| Formula | Symmetry | Theory | Cohesive energy with SOC [eV/atom] |
|---|---|---|---|
| CaSeSn5 | P4/mmm | ML-r²SCAN | 3.09 |
| CuMgMo2Se4 | I4mm | ML-r²SCAN | 3.96 |
| Cs2LaYTe4 | P2/m | ML-r²SCAN+rVV10 | 4.08 |
| europium(II) fluoride | P4_2/mnm | ML-r²SCAN | 5.24 |
| ZnCrNi2Pd6 | C2/m | ML-r²SCAN | 4.01 |
| La2Co2Ge3Ir2Au | P-3m1 | ML-r²SCAN | 5.05 |
| Ba5Ag2Sn | I4/mcm | ML-r²SCAN | 2.77 |
| Y2CuAu3Ga4 | P-4m2 | ML-r²SCAN | 4.04 |
| La2Au2Cu | C2/c | ML-r²SCAN | 4.44 |
| Ba2VO2F5 | P-1 | ML-r²SCAN | 5.51 |
| Ti3WIr12 | P4/mmm | ML-r²SCAN | 6.86 |
| Sr2BiSb2 | Immm | ML-r²SCAN+rVV10 | 3.15 |
| Cs4BiSb3 | P-1 | ML-r²SCAN | 2.10 |
| Hf3Pt2In | P4_332 | ML-r²SCAN | 5.94 |
| Li2AgTe3F15 | Pnma | ML-r²SCAN | 3.52 |
| LaPt2GeSi | P4/nmm | ML-r²SCAN | 5.65 |